Mg₄ScPt₆ (No. 1)
functional: ML-DFT-r2SCAN
bulk resistivity at room temperature: 13 μΩ-cm

CsAlSi₇Te₁₂ (No. 1)
functional: ML-DFT-PBEsol
bulk elastic modulus: 8 GPa

Li₃HoP₂ (No. 164), (101̄0) face
functional: an ML model of the study of adsorption in HSE06 (starting from r²SCAN+rVV10's structures)
ΔE_H* (HSE06): 0.2 eV

Li(110) bonded to W5Si3-type W₅Si₃(101)
functional: ML-r²SCAN+rVV10
remark: this method failed a lab check
separation work: 2.4 J m⁻²

TiCoCuIn (No. 216), (310) face
functional: ML-DFT-r2SCAN
E_vac − EF: 4.2 eV

AlNbO₄ (No. 63), (010) face
functional: ML-DFT-r2SCAN
VBM depth below vacuum: 8.6 eV

Ag2FeGeS4 (I-42m)
functional: ML-r²SCAN+rVV10
lattice contribution to the thermal conductivity at 300 K (directional average, single isotope per element, r2SCAN + BTE): 1.3 W/m-K

EuBi2O4 (R-3), (01-15) surface
functional: ML-DFT-r2SCAN
γ_surf: 0.3 J m⁻²